aluminum oxynitride glass (AlO0.261N0.826) was studied in ML-r2SCAN+rVV10 (remark: a learned potential made the glass), where its formation energy equals -1.8 eV/atom. Zn0.48In0.33Sn0.1Zr0.09O1.35 glass was studied in ML-r2SCAN+rVV10 (remark: a learned potential made the glass), where its formation energy equals -1.9 eV/atom. Nb0.45Zr0.38La0.17O2.14 glass was studied in ML-r2SCAN+rVV10 (remark: a learned potential made the glass), where its formation energy equals -3.3 eV/atom. Y0.59Si0.23Hf0.12Ti0.06O1.7 glass was studied in ML-r2SCAN+rVV10 (remark: a learned potential made the glass), where its formation energy equals -3.6 eV/atom. Within ML-r2SCAN+rVV10, amorphous N65Mg35 oxide (remark: a learned potential made the glass) is found to have a formation energy of -1.7 eV/atom. Within ML-r2SCAN+rVV10, amorphous Si68Sr18Zr14 oxide (remark: a learned potential made the glass) is found to have a formation energy of -3.1 eV/atom. Within ML-r2SCAN+rVV10, S0.86Nb0.14 glass (remark: a learned potential made the glass) is found to have a formation energy of -0.2 eV/atom. Se0.33Ge0.32Te0.27Sb0.08 glass was studied in ML-r2SCAN+rVV10 (remark: a learned potential made the glass), where its formation energy equals -0.1 eV/atom. Within ML-r2SCAN meta-GGA, amorphous Co76P19Zr5 (remark: a learned potential made the glass) is found to have a formation energy of -0.2 eV/atom. Within ML-r2SCAN+rVV10, amorphous Si79Hf17K4 oxynitride with 18% N (remark: a learned potential made the glass) is found to have a formation energy of -2.7 eV/atom. Within ML-r2SCAN+rVV10, Te0.35Ge0.31Sn0.23Ga0.11 glass (remark: a learned potential made the glass) is found to have a formation energy of 0.0 eV/atom. Within ML-r2SCAN+rVV10, Ge0.58S0.2Ag0.14Ga0.08 glass (remark: a learned potential made the glass) is found to have a formation energy of 0.0 eV/atom. Within ML-r2SCAN+rVV10, Al0.67Nb0.33O1.83 glass (remark: a learned potential made the glass) is found to have a formation energy of -3.1 eV/atom. Se0.57S0.43 glass was studied in ML-r2SCAN+rVV10 (remark: a learned potential made the glass), where its formation energy equals 0.1 eV/atom. Within ML-r2SCAN+rVV10, glassy W-C (20 at.% C, balance W, density 2.143 g/cm³) (remark: a learned potential made the glass) is found to have a formation energy of 0.5 eV/atom. amorphous Lu56Mg26Sn10Al8 oxide was studied in ML-r2SCAN+rVV10 (remark: a learned potential made the glass), where its formation energy equals -3.3 eV/atom. H0.7Ni0.19C0.06Cu0.05 glass (density 1.964 g/cm³) was studied in ML-r2SCAN+rVV10 (remark: a learned potential made the glass), where its formation energy equals 0.1 eV/atom. Si0.56Hf0.29Sc0.15O1.93 glass was studied in ML-r2SCAN+rVV10 (remark: a learned potential made the glass), where its formation energy equals -3.3 eV/atom. amorphous Ga49La33Ag18 oxide was studied in ML-r2SCAN+rVV10 (remark: a learned potential made the glass), where its formation energy equals -2.5 eV/atom. Within ML-r2SCAN meta-GGA, Mo0.54B0.33Si0.13 glass (remark: a learned potential made the glass) is found to have a formation energy of -0.1 eV/atom. amorphous Hf37Al26Ti24La13 oxide was studied in ML-r2SCAN+rVV10 (remark: a learned potential made the glass), where its formation energy equals -3.5 eV/atom. P0.69Zr0.31O2.34 glass was studied in ML-r2SCAN+rVV10 (remark: a learned potential made the glass), where its formation energy equals -2.8 eV/atom. amorphous Ni41Mg37Si22 oxide was studied in ML-r2SCAN+rVV10 (remark: a learned potential made the glass), where its formation energy equals -2.5 eV/atom. Within ML-r2SCAN+rVV10, amorphous Zn51Ga33Al10Ge6 oxide (remark: a learned potential made the glass) is found to have a formation energy of -1.9 eV/atom.